Crystal & Theory & Remark & Result \\
\hline
P21/c LaTaO4(001) on Aea2 Si2CN4(100) & ML-r2SCAN+rVV10 with HSE06 band edges & - & valence-band edge of LaTaO₄ above that of Si₂CN₄ -1.01 eV \\
cubic TiPtGe(100) grown on titanium dioxide (100) (P4₂/mnm) & ML-r2SCAN+rVV10 with HSE06 band edges & - & valence-band edge of TiPtGe above that of TiO₂ 2.60 eV \\
Fm-3m Ba2MgWO6(110) on P3121 BeF2(10-11) & ML-r2SCAN+rVV10 with HSE06 band edges & - & valence-band edge of Ba₂MgWO₆ above that of BeF₂ 4.08 eV \\
tetragonal AlInP₂(112) [zincblende (110)] grown on tetragonal SrAu₂O₄(100) & ML-r2SCAN+rVV10 with HSE06 band edges & - & valence-band edge of AlInP₂ above that of SrAu₂O₄ 1.30 eV \\
R-3m CdCN2(01-12) on P41212 TeO2(101) & ML-r2SCAN+rVV10 with HSE06 band edges & - & valence-band edge of CdCN₂ above that of TeO₂ 1.42 eV \\
rhombohedral RbSmSe₂(101̄4) grown on cuprite cuprous oxide (111) & ML-r2SCAN+rVV10 with HSE06 band edges & 4f levels left out & valence-band edge of RbSmSe₂ above that of Cu₂O -0.41 eV \\
cubic TiPtGe(110) grown on orthorhombic strontium bismuth tantalate (100) & ML-r2SCAN+rVV10 with HSE06 band edges & - & valence-band edge of TiPtGe above that of SrBi₂Ta₂O₉ 2.64 eV \\
cubic strontium fluoride (111) grown on tetragonal niobium dioxide (100) & ML-r2SCAN+rVV10 with HSE06 band edges & - & valence-band edge of SrF₂ above that of NbO₂ -5.41 eV \\
cubic argon(111) grown on tetragonal tin dioxide (110) & ML-r2SCAN+rVV10 with HSE06 band edges & - & valence-band edge of Ar above that of SnO₂ -2.14 eV \\
Immm CsS(011) on P-3m1 Ag2BaS2(0001) & ML-r2SCAN+rVV10 with HSE06 band edges & - & valence-band edge of CsS above that of Ag₂BaS₂ 0.23 eV \\
half-Heusler yttrium platinum antimonide (100) grown on hexagonal gadolinium indate (101̄0) & ML-r2SCAN+rVV10 with HSE06 band edges & 4f levels left out & valence-band edge of YPtSb above that of GdInO₃ 3.51 eV \\
rhombohedral Ba₂NF(101̄4) grown on orthorhombic Ag₂GeS₃(100) & ML-r2SCAN+rVV10 with HSE06 band edges & - & valence-band edge of Ba₂NF above that of Ag₂GeS₃ 0.79 eV \\